β-Al0.75Ga1.25O3/β-Al0.75In0.25GaO3 on β-Al0.25In0.25Ga1.5O3(010); an ML model of a dielectric-dependent hybrid+SOC (remark: this method failed a lab check); conduction-band offset (β-Al0.75In0.25GaO3 minus β-Al0.75Ga1.25O3): -0.22 eV
Fm-3m Cu(111) on Pnma Sr3SiO(100); ML-r²SCAN+rVV10 (remark: this method failed a lab check); work of interfacial separation: 1.33 J m⁻²
CuPd(110) on LaGaO3(010) (orthorhombic perovskite structure); ML-r²SCAN+rVV10 with HSE06 band edges; n-type Schottky barrier: 3.22 eV
HgCd2Te2Se in Cmc21, silicon incorporated on the mercury sublattice (Si_Hg); ML-DD-RSH-CAM (remark: further charges may be stable); (-1/0) charge transition level above the VBM: 1.65 eV
film of Cd(0001) on anti-rutile-type Ti2N(111); ML-r²SCAN+rVV10 (remark: this method failed a lab check); work of separation (WoS): 1.70 J m⁻²
SrGaSn in P63/mmc; ML-r²SCAN; bulk elastic modulus: 42.5 GPa
rhombohedral CuAlO2(01-12)/hexagonal Mg(0001), coincidence cell 3; ML-r²SCAN+rVV10 (remark: this method failed a lab check); work of interfacial separation: 0.97 J m⁻²
Ba2Ca3Si2N6 in C2/m, (11-2)-oriented surface; ML-r²SCAN; ionisation energy: 2.09 eV
NaTlBr2 in R-3m; ML-r²SCAN+rVV10; CBM effective mass: 0.48 m_e
SiOF2 in P21; ML-r²SCAN+rVV10 (remark: without LO-TO splitting); highest phonon wavenumber at q = 0 (without LO–TO splitting): 1154 cm-1
CoIrSi6 in Cmmm, (110)-oriented surface; ML-RPBE; RPBE adsorption energy of N: -0.14 eV
R-3m KLaO2(0001) on Pm-3m CsBr(110); ML-r²SCAN+rVV10 with HSE06 band edges; valence-band offset (KLaO2 minus CsBr): 2.12 eV
ZnGaInS4 in I-4; ML-HSE06; estimated E_g: 3.02 eV
AlGaAs2 with an a-Si0.7Zr0.3O1.45N0.36 overlayer; ML-r²SCAN with hybrid band edges (remark: a learned potential made the glass; this method failed a lab check); electron tunneling barrier: 1.60 eV
BiGaS3 in Pnma, (310)-oriented surface; ML-r²SCAN+rVV10; ionisation energy: 6.04 eV
gadolinium tantalate in C2/c; ML-r²SCAN (remark: without LO-TO splitting); highest phonon wavenumber at q = 0 (without LO–TO splitting): 807 cm-1
Ca3Ga2P4 in C2/c, magnesium incorporated on the gallium sublattice (Mg_Ga); ML-HSE06 (remark: further charges may be stable); (-1/0) charge transition level above the VBM: 0.00 eV
a-As17Te34Se49 (at.%); ML-r²SCAN with HSE06's shift (remark: a learned potential made the glass; this method failed a lab check); estimated Tauc bandgap E_g: 0.91 eV
cubic Ar(100)/cubic YMg(100); ML-r²SCAN+rVV10 (remark: this method failed a lab check); work of interfacial separation: 0.22 J m⁻²
Ir with Te in solid solution (550 K); ML-r²SCAN; grain boundary segregation free energy: -1.34 eV
Na4NiTeO6 in P-1; ML-r²SCAN; E_f: -1.65 eV/atom
a-ZrO2 with a Mg3Au overlayer, with 7 O/nm² at the interface; ML-r²SCAN (remark: a learned potential made the glass; this method failed a lab check); effective workfunction Φ_eff: 3.63 eV
tetragonal InGaAs2(100) [zincblende (110)]/orthorhombic YF3(101) heterointerface; ML-r²SCAN+rVV10 with HSE06 band edges; valence-band offset (InGaAs2 minus YF3): 6.30 eV
Si18H18O4As2 in P-1; ML-r²SCAN+rVV10; m_h*: 1.98 m_e
Sr4CaTiTa2O12 in I41/amd; ML-r²SCAN; CBM effective mass: 0.71 m_e
P6/mmm ZrB2(11-20) on R3m InGaZnO4(11-20); ML-r²SCAN+rVV10 with HSE06 band edges (remark: this method failed a lab check); n-type Schottky barrier: -0.02 eV
interface of Hg0.5Zn0.0625Cd0.4375Se0.4375Te0.5625 with Cd0.1875Zn0.8125Te on a (001) GaSb substrate; ML-HSE06+SOC (remark: this method failed a lab check); valence-band offset (Hg0.5Zn0.0625Cd0.4375Se0.4375Te0.5625 minus Zn0.8125Cd0.1875Te): 0.07 eV
germanium(IV) sulfate in C2/c; ML-r²SCAN+rVV10; isotopically pure average lattice thermal conductivity at room temperature (r2SCAN, BTE): 2.77 W/m-K
Eu3Si6O9N4 in P3; ML-r²SCAN; m_h*: 48 m_e
a-(PbO)0.864(La2O3)0.136; ML-r²SCAN (remark: a learned potential made the glass); static dielectric constant ε_0: 19.3
Li8Ta3W2Sb5O30 in P1; ML-r²SCAN (remark: without LO-TO splitting); highest phonon wavenumber at q = 0 (without LO–TO splitting): 938 cm-1
SnSe2O6F2 in P21/c; ML-r²SCAN+rVV10 (remark: without LO-TO splitting); highest phonon wavenumber at q = 0 (without LO–TO splitting): 939 cm-1